Machine-learning estimates, not calculations

At the ML-predicted r2SCAN+rVV10 level, a film of W (110) [Im-3m] on YPt3 (100) [Pm-3m] shows an ideal work of separation (W_sep) of 5.2 J/m^2.
At the ML-predicted r2SCAN+rVV10 level, a film of YScO3 (110) [Pnma] on WS2 (0001) [P6_3/mmc] shows an ideal work of separation (W_sep) of 0.3 J/m^2.